A fitted model's guesses for known or invented materials:

When Ni₀.₆₅W₀.₃₅ metallic glass is calculated with ML-r2SCAN (remark: a learned potential made the glass), the mean coordination is 12.2.
We ran ML-r²SCAN+rVV10 on a-Se₀.₅₃Ge₀.₂₄As₀.₁₂Si₀.₁₁ (remark: a learned potential made the glass) and found that its mean coordination is 2.8.
When a-Te₀.₅₅Se₀.₂₆Ge₀.₁₉ is calculated with ML-r²SCAN+rVV10 (remark: a learned potential made the glass), the mean coordination is 2.4.
We ran ML-r2SCAN on W₀.₆₄Y₀.₂₂Pd₀.₀₉Al₀.₀₅ metallic glass (remark: a learned potential made the glass) and found that its mean coordination is 12.4.
We ran ML-r²SCAN+rVV10 on a-Se₀.₄₄Ge₀.₃₈Ga₀.₁₈ (remark: a learned potential made the glass) and found that its mean coordination is 3.3.
We ran ML-r²SCAN+rVV10 on amorphous Si27Mo34H35O4 at 2.075 g/cm³ (remark: a learned potential made the glass; the potential biases the coordination) and found that its mean coordination is 5.6.
We ran ML-r²SCAN+rVV10 on amorphous Sb19Ge11Ga40Te30 (remark: a learned potential made the glass) and found that its mean coordination is 3.6.
We ran ML-r²SCAN+rVV10 on a-O₀.₃₆C₀.₃Si₀.₂₄N₀.₁ (2.686 g/cc) (remark: a learned potential made the glass; the potential biases the coordination) and found that its mean coordination is 3.4.